Rough figures, taken from calculations and perturbed at random.

Result for a tetragonal AlInAs$_2$(100) [zincblende (110)]/pyrochlore Gd$_2$Ti$_2$O$_7$(110) junction, approximate r²SCAN+rVV10 level, work per unit area to separate the interface into two free surfaces: about 0.47 J/m².
Approximate r²SCAN+rVV10 work per unit area to separate the interface into two free surfaces for C2/m TaTe2(20-1) on P63/mmc Ru2B3(10-11): 0.8 J/m².
Approximate r²SCAN+rVV10 work per unit area to separate the interface into two free surfaces for an orthorhombic SrBi$_2$Ta$_2$O$_9$(100)/rock-salt LiF(100) junction: 0.74 J/m².
The approximate r²SCAN+rVV10 work per unit area to separate the interface into two free surfaces for a pyrochlore Bi$_2$Ru$_2$O$_7$(111)/tetragonal LaOF(101) junction (remark: this method failed a lab check: work of separation) is 1.11 J/m².
System: I4/mcm CuAl2(110) on Fm-3m K2Te(111) (remark: this method failed a lab check: work of separation); functional: approximate r²SCAN+rVV10; work per unit area to separate the interface into two free surfaces: 0.2 J/m².
For a system consisting of a Ni(111) coating on Sr-terminated SrZrO$_3$(010) (orthorhombic perovskite structure) (remark: this method failed a lab check: a work of adhesion's change between two substrates), the approximate r²SCAN+rVV10 reversible work per unit area to separate the interface into two free surfaces is about 1.29 J/m².
According to approximate r²SCAN+rVV10, the work per unit area to separate the interface into two free surfaces for a γ′-Cu$_3$Al(100)/trigonal Ho$_2$O$_2$Se(0001) junction (remark: this method failed a lab check: work of separation) equals 1.10 J/m².
Question: For a Zn(0001) coating on TaC(001) (rock salt structure), what is the reversible work per unit area to separate the interface into two free surfaces in approximate r²SCAN+rVV10? Answer: about 1.20 J/m².
With exchange and correlation described by approximate r²SCAN+rVV10, the work per unit area to separate the interface into two free surfaces for a tetragonal Hf$_3$Te$_2$(001)/rock-salt MgO(100) junction (remark: this method failed a lab check: work of separation) is 0.15 J/m².
